Values estimated by a neural network for materials that may not exist:

crystal; space group; system; functional; remark; ionization energy [eV]
BiSbTe₃ (110); No. 3; -; ML-r2SCAN+rVV10; -; 5.01
dysprosium aluminum sulfide (Dy₃AlS₆); No. 36; (110) face; ML-r2SCAN+rVV10; 4f levels left out; 5.74